Neural-network predictions.

Formula	Symmetry	Method	ρλ product along the best axis [×10⁻¹⁶ Ω m²]
YNaTl	P63/mmc	ML-r2SCAN	18.4